Estimated by a model fitted to DFT

{"formula": "scheelite-type ZrGeO₄(001) on top of tetragonal Ca₄Sb₂O(001)", "xc": "ML-estimated r²SCAN+rVV10", "ideal work of separation [J m⁻²]": 0.79}
{"formula": "monoclinic AlWO₄(20-1) on top of tetragonal AgAlSe₂(101)", "xc": "ML-estimated r²SCAN+rVV10", "ideal work of separation [J m⁻²]": 0.95}
{"formula": "fcc Cu(100) on top of CaFe2O4-type SrY₂O₄(001)", "xc": "ML-estimated r²SCAN+rVV10", "remark": "this method failed a lab check: work of separation", "ideal work of separation [J m⁻²]": 1.26}
{"formula": "P-6m2 WC(11-20) on Fm-3m La(110)", "xc": "ML-estimated r²SCAN+rVV10", "ideal work of separation [J m⁻²]": 3.71}
{"formula": "P4/mmm PdHg(110) on F-43m AlSb(111)B", "xc": "ML-estimated r²SCAN+rVV10", "remark": "this method failed a lab check: work of separation", "ideal work of separation [J m⁻²]": 1.43}
{"formula": "δ-Ni₂Si(001) on top of bcc Na(110)", "xc": "ML-estimated r²SCAN+rVV10", "ideal work of separation [J m⁻²]": 1.65}
{"formula": "tetragonal Ba₂SnO₄(001) on top of hexagonal BN(0001)", "xc": "ML-estimated r²SCAN+rVV10", "ideal work of separation [J m⁻²]": 0.4}
{"formula": "fcc Cu(111) on top of layered antiperovskite Na₄OI₂(001)", "xc": "ML-estimated r²SCAN+rVV10", "remark": "this method failed a lab check: work of separation", "ideal work of separation [J m⁻²]": 0.44}
{"formula": "P63/mmc Cd(0001) on Fd-3m Pd13Te3(111)", "xc": "ML-estimated r²SCAN+rVV10", "ideal work of separation [J m⁻²]": 2.68}
{"formula": "tetragonal TiSb₂(101) on top of hexagonal Ti₂InN(0001)", "xc": "ML-estimated r²SCAN+rVV10", "ideal work of separation [J m⁻²]": 3.52}
{"formula": "fcc Al(110) on top of tetragonal CuGaSe₂(101)", "xc": "ML-estimated r²SCAN+rVV10", "remark": "this method failed a lab check: work of separation", "ideal work of separation [J m⁻²]": 1.12}
{"formula": "B2 ErMg(110) on top of cubic SrTiO₃(110)", "xc": "ML-estimated r²SCAN+rVV10", "remark": "this method failed a lab check: work of separation", "ideal work of separation [J m⁻²]": 2.66}
{"formula": "β-Mn-type Mo₃Al₂C(100) on top of orthorhombic P(010)", "xc": "ML-estimated r²SCAN+rVV10", "remark": "this method failed a lab check: work of separation", "ideal work of separation [J m⁻²]": 1.69}
{"formula": "Tl(0001) coating on ZrO₂(001) (baddeleyite type)", "xc": "ML-estimated r²SCAN+rVV10", "remark": "this method failed a lab check: a work of adhesion's change between two substrates", "ideal work of separation [J m⁻²]": 0.49}
{"formula": "tetragonal Nb₅Si₃(100) on top of HfO₂(001) (Pbca)", "xc": "ML-estimated r²SCAN+rVV10", "remark": "this method failed a lab check: work of separation", "ideal work of separation [J m⁻²]": 2.33}
{"formula": "I41md TaP(001) on Pca21 ZrO2(100)", "xc": "ML-estimated r²SCAN+rVV10", "remark": "this method failed a lab check: work of separation", "ideal work of separation [J m⁻²]": 2.94}
{"formula": "trigonal TiTe₂(0001) on top of tetragonal ZnCN₂(110)", "xc": "ML-estimated r²SCAN+rVV10", "remark": "this method failed a lab check: work of separation", "ideal work of separation [J m⁻²]": 0.27}
{"formula": "rhombohedral Ni₃Se₂(10-11) on top of orthorhombic Ba₅Sb₄(100)", "xc": "ML-estimated r²SCAN+rVV10", "remark": "this method failed a lab check: work of separation", "ideal work of separation [J m⁻²]": 1.07}
{"formula": "I4/m Ta4N5(100) on Pm-3m HoRh(100)", "xc": "ML-estimated r²SCAN+rVV10", "ideal work of separation [J m⁻²]": 3.51}
{"formula": "rhombohedral Ti₅Al₂C₃(0001) on top of monoclinic V₂O₅(001)", "xc": "ML-estimated r²SCAN+rVV10", "remark": "this method failed a lab check: work of separation", "ideal work of separation [J m⁻²]": 4.98}
{"formula": "hexagonal TiSe(10-10) on top of orthorhombic ZrPtGe(001)", "xc": "ML-estimated r²SCAN+rVV10", "ideal work of separation [J m⁻²]": 1.65}
{"formula": "tetragonal MoSi₂(001) on top of orthorhombic Nb₃B₄(001)", "xc": "ML-estimated r²SCAN+rVV10", "ideal work of separation [J m⁻²]": 4.81}
{"formula": "SnSe(111) (Cmcm) on top of rhombohedral RbHoO₂(0001)", "xc": "ML-estimated r²SCAN+rVV10", "ideal work of separation [J m⁻²]": 0.29}
{"formula": "P42/mnm FeF2(101) on Pnma GeSe(100)", "xc": "ML-estimated r²SCAN+rVV10", "ideal work of separation [J m⁻²]": 0.44}
{"formula": "bcc Cr(110) on top of hexagonal Zr₅Al₃C(10-11)", "xc": "ML-estimated r²SCAN+rVV10", "ideal work of separation [J m⁻²]": 3}
{"formula": "cubic V₃Sn(111) on top of trigonal TiSe₂(0001)", "xc": "ML-estimated r²SCAN+rVV10", "ideal work of separation [J m⁻²]": 2.06}
{"formula": "cubic AuZn(110) on top of orthorhombic YGe(001)", "xc": "ML-estimated r²SCAN+rVV10", "ideal work of separation [J m⁻²]": 2.06}
{"formula": "cubic SiC₂N₄(110) on top of rhombohedral AgScO₂(01-12)", "xc": "ML-estimated r²SCAN+rVV10", "ideal work of separation [J m⁻²]": 0.55}
{"formula": "Fm-3m LaH2(111) on P213 PdGa(100)", "xc": "ML-estimated r²SCAN+rVV10", "ideal work of separation [J m⁻²]": 2}
{"formula": "hexagonal Ti(0001) on top of rhombohedral Sb(0001)", "xc": "ML-estimated r²SCAN+rVV10", "ideal work of separation [J m⁻²]": 1.87}
{"formula": "hexagonal Ta₅N₆(10-10) on top of monoclinic Nb₂Se₃(10-1)", "xc": "ML-estimated r²SCAN+rVV10", "ideal work of separation [J m⁻²]": 1.79}
{"formula": "CuPd(110) coating on rock salt-type LiCl(001)", "xc": "ML-estimated r²SCAN+rVV10", "remark": "this method failed a lab check: a work of adhesion's change between two substrates", "ideal work of separation [J m⁻²]": 0.55}